Learned estimates of DFT results for materials that may not exist (not first-principles results)

According to ML-r²SCAN+rVV10, amorphous B-Mg-O (cation ratio B:Mg = 67:33) (remark: a learned potential made the glass) has a Young's modulus of 67 GPa.
At the ML-r²SCAN with HSE06's shift level, amorphous Zr-Al-Hf-O (cation ratio Zr:Al:Hf = 43:31:26) (remark: a learned potential made the glass; this method failed a lab check) shows an estimated Tauc gap of 5.32 eV.
At the ML-r2SCAN level, an amorphous SiO$_{2}$/HfO$_{2}$ gate stack with 75% Ba–25% Lu oxide dipole layer (remark: a learned potential made the glass; this method failed a lab check; the HfO2 is largely crystalline) shows a threshold shift of -1.128 V.
At the ML-r2SCAN level, rhombohedral Nb$_{4}$CRe$_{3}$ (space group R$\bar{3}$m) shows a shear modulus of 136 GPa.
At the ML-r²SCAN with hybrid band edges level, a V$_{0.6}$Hf$_{0.4}$O$_{2.3}$ gate dielectric on GaAs (remark: a learned potential made the glass; this method failed a lab check) shows an electron barrier of 0.76 eV.
At the ML-r2SCAN level, amorphous In20Ge10As11Se59 (remark: a learned potential made the glass) shows a static dielectric constant of 14.7.
According to ML-r2SCAN, the (01-12) surface of Dy10Sn2Ge3Au (space group P3) has a work function of 3.44 eV.
According to ML-r²SCAN+U, rhombohedral Ba$_{2}$MnCrO$_{6}$ (space group R$\bar{3}$m) has a formation energy of -2.55 eV per atom.
According to ML-HSE06, Zn on In's site in Zn2InPN4 (space group Pmn21) (remark: further charges may be stable) has a transition level above valence band (0/-1) of 0.20 eV.
According to ML-r²SCAN+rVV10, cubic Ac (100)/tetragonal GeO$_{2}$ (110) (remark: this method failed a lab check) has a work of separation of 3.06 J/m².
According to ML-r2SCAN, Ni$_{2}$B on top of ZnO (10$\bar{1}$0) has an interface energy of 1.69 J/m².
At the ML model of the study of a defect (r²SCAN, against HSE06's band edges) level, Ru replacing Ni in monoclinic Mg$_{2}$Ni$_{3}$O$_{8}$ (space group C2/m) (remark: further charges may be stable) shows a defect's formation energy in mid-gap, under the growth that favours it of 0.23 eV.